Surrogate-model predictions

crystal, space group, case, theory, fixed-charge binding energy (q = -4) [eV]
wurtzite AlN, P63mc, lithium at an aluminum site paired with a carbon interstitial, ML-estimated HSE06, -1.44